Estimates for ideal, clean interfaces

CaSnO3(001) (Pnma) covered by MgAl2O4(110) (Fd-3m)
functional: ML-r2SCAN+rVV10
W_sep: 2.68 J/m²

CdAs2O6(10-10) (P-31m) covered by InI(010) (Cmcm)
functional: ML-r2SCAN+rVV10
W_sep: 0.75 J/m²

BaAg2(011) (Imma) covered by NbPd3(101) (I4/mmm)
functional: ML-r2SCAN+rVV10
W_sep: 2.3 J/m²

Cmcm YGe(010) on Pnma Ni3B(010)
functional: ML-r2SCAN+rVV10
W_sep: 3.97 J/m²

GdAlO3(110) (Pnma) covered by ErMg(111) (Pm-3m)
functional: ML-r2SCAN+rVV10
remark: this method failed a lab check: work of separation
W_sep: 2.23 J/m²

NbRuSb(110) (F-43m) covered by PbSe(110) (Fm-3m)
functional: ML-r2SCAN+rVV10
W_sep: 1.97 J/m²

TmMg(110) (Pm-3m) covered by Sn(100) (I41/amd)
functional: ML-r2SCAN+rVV10
W_sep: 2.24 J/m²

TiN(001)/BaWO4(001) (scheelite type)
functional: ML-r2SCAN+rVV10
remark: this method failed a lab check: a work of adhesion's change between two substrates
W_sep: 0.78 J/m²

P63/mmc Ti2GaC(0001) on P63/mcm Sc5Ge3(10-10)
functional: ML-r2SCAN+rVV10
W_sep: 3.64 J/m²

Fm-3m KBr(110) on Pbam Bi2Al4O9(010)
functional: ML-r2SCAN+rVV10
W_sep: 0.31 J/m²

KNdS2(10-14) (R-3m) covered by Al(100) (Fm-3m)
functional: ML-r2SCAN+rVV10
remark: this method failed a lab check: work of separation
W_sep: 0.61 J/m²

I4/mmm In(110) on I4/mmm VNi3(001)
functional: ML-r2SCAN+rVV10
W_sep: 2.83 J/m²

RbErS2(10-11) (R-3m) covered by YGe3(010) (Cmcm)
functional: ML-r2SCAN+rVV10
remark: this method failed a lab check: work of separation
W_sep: 1.12 J/m²

CaF2(110) (Fm-3m) covered by MgB2(10-11) (P6/mmm)
functional: ML-r2SCAN+rVV10
remark: this method failed a lab check: work of separation
W_sep: 0.66 J/m²

TaN(100) (Fm-3m) covered by ScPt3(110) (Pm-3m)
functional: ML-r2SCAN+rVV10
W_sep: 3.51 J/m²

MoB(001) (I41/amd) covered by CoSi(100) (P213)
functional: ML-r2SCAN+rVV10
W_sep: 4.01 J/m²